* P [R-3m]: ML-r²SCAN+rVV10, quasi-harmonic to first order mean linear thermal expansion at 300 K by r2SCAN 13 10⁻⁶/K
* melt-quenched amorphous 67WO3–33TiO2 (mol%): ML-r²SCAN+rVV10 (remark: a learned potential made the glass) density 5.1 g/cm³
* yttrium indium nitride YIn3N4 [Cm], substitutional Sn impurity at the In site: an ML model of the study of a defect (r²SCAN, against HSE06's band edges) (remark: further charges may be stable) defect's formation energy in mid-gap, under the growth that favours it -1.0 eV
* erbium chromium iron silicide ErCrFeSi2 [P4/nmm], (101) surface: ML-r²SCAN work function 3.4 eV
* melt-quenched amorphous Ge27Ga10Si9Se54: ML-r²SCAN+D3 (remark: a learned potential made the glass) formation energy -0.3 eV/atom
* strontium molybdenum oxide SrMoO4 [I4_1/a], migration of the Sr interstitial, ion charge: 2, path: the easiest: ML-r²SCAN on a learned potential's paths migration barrier 0.4 eV
* C10H14Cl4BN4 [C2/m]: ML-r²SCAN+rVV10 energy of formation -0.3 eV/atom
* gallium selenide GaSe2 [I4_1], (101) surface: ML-r²SCAN+rVV10 surface energy 0.3 J/m2